Surrogate-model predictions

At the ML-estimated r2SCAN level, Lu_Si + V_Si complex, q = -2 in SiC (F-43m) (3C) shows a long-range migration barrier of 4.19 eV.